Surrogate-model predictions (not first-principles results).

Within ML-DFT-PBEsol, the (100) surface of Sc4ZrZn (P4/mmm) is found to have a work function of 3.24 eV.
Within ML-DFT-r2SCAN, a (301)-oriented LiAl4Pt3 surface (I4/mmm, #139) is found to have a work function of 4.31 eV.